Predictions of a model fitted to DFT for materials that may not exist.

Q: What does an ML model of a dielectric-dependent hybrid+SOC give for β-Ga2O3/β-Ga0.75Al1.25O3, coherently strained to (−201)-oriented β-In0.25Ga1.75O3 (remark: this method failed a lab check)?
A: The VBO (β-Ga2O3 relative to β-Al1.25Ga0.75O3) is 0.25 eV.

Q: What does ML-r²SCAN give for Zr16Ca3SrC12Sb8 (R-3m)?
A: The predicted E_g is 0.00 eV.

Q: What does ML-r²SCAN give for RuIr3Ta4Sr8O24 (P3m1)?
A: The ħω_p is 1.25 eV.

Q: What does ML-r²SCAN+rVV10 with HSE06 band edges give for MgSc2S4(110) on an Ag3PS4(100) substrate?
A: The VBO (MgSc2S4 relative to Ag3PS4) is -0.55 eV.

Task: estimate the ML-r²SCAN with HSE06 band edges result for a nitrogen substitutional on oxygen (N_O) in AgBi3O10P2 (P1) (remark: further charges may be stable).
Answer: trap level E_t − E_v (0/-1) 1.10 eV

Q: What does ML-HSE give for C on N's site in Sr2ZnN2 (I4/mmm) (remark: further charges may be stable)?
A: The trap level E_t − E_v (0/-1) is 1.04 eV.

Task: estimate the ML-r²SCAN+rVV10 result for amorphous Si57Hf25Ta18 oxide (remark: a learned potential made the glass).
Answer: E_form -3.12 eV per atom

Q: What does ML-r²SCAN and HSE06 give for IrCuBa2O6 (I4/m)?
A: The optical dielectric constant is 6.41.

Q: What does an ML model of the study of a defect (r²SCAN+rVV10, against HSE06's band edges) give for a germanium substitutional on phosphorus (Ge_P) in Sr3P2 (I-42d) (remark: further charges may be stable)?
A: The mid-gap defect formation energy in the most favourable chemical-potential limit is 0.78 eV.

Task: estimate the ML-r²SCAN result for Pt4Ni4W (I4/mmm).
Answer: compression modulus 257 GPa

Task: estimate the ML-r²SCAN+rVV10 result for amorphous Si0.95P0.05OxNy (N/(N+O) = 0.2) (remark: a learned potential made the glass).
Answer: mass density (ρ) 2.41 g cm⁻³

Task: estimate the ML-PBEsol+SOC result for Zr2NiSn (P21/m).
Answer: bulk resistivity at room temperature 66 uOhm cm

Task: estimate the ML-r²SCAN+rVV10 with HSE06 band edges result for Bi2Te3(0001) on a SnTe(111) substrate.
Answer: VBO (Bi2Te3 relative to SnTe) -1.24 eV

Task: estimate the ML-r²SCAN and r²SCAN+rVV10 result for K6Rb3La4GdH2I22 (C2/m).
Answer: optical dielectric constant 3.30

Q: What does ML-r²SCAN give for the (112) surface of PPd (P4/mmm)?
A: The work function Φ is 5.00 eV.

Task: estimate the ML-r²SCAN result for Ga14Sr4GeB (Pbam).
Answer: formation energy from the elements -0.36 eV per atom

Task: estimate the ML-r²SCAN+rVV10 result for amorphous Ti73Co27 oxynitride with 47% N (remark: a learned potential made the glass).
Answer: mass density (ρ) 4.53 g cm⁻³

Task: estimate the ML-r²SCAN+rVV10 result for OsNd2Si2 (Pm).
Answer: compression modulus 98 GPa

Task: estimate the ML-r²SCAN with HSE06's shift result for amorphous Zr64La16Al12Si8 oxynitride with 60% N (remark: a learned potential made the glass; this method failed a lab check).
Answer: predicted Tauc gap energy E_T 3.06 eV

Q: What does ML-r²SCAN+rVV10 give for C2H10CeCl3O3 (P-1)?
A: The m_h* is 46 m0.

Task: estimate the ML-r²SCAN+rVV10 with HSE06 band edges result for a Ta3AlC2(0001)/InSe(0001) (P-6m2) Schottky contact (remark: this method failed a lab check).
Answer: E_c − E_F at the interface 0.58 eV

Task: estimate the ML-r²SCAN+rVV10 with HSE06 band edges result for Al(001) on MgF2(101).
Answer: E_c − E_F at the interface 2.68 eV

Q: What does ML-r²SCAN give for TiZrRb4K4Po8 (Pnma)?
A: The m_h* is 2.40 m0.

Q: What does ML-HSE give for C20H12O5W (P-1)?
A: The predicted E_g is 3.03 eV.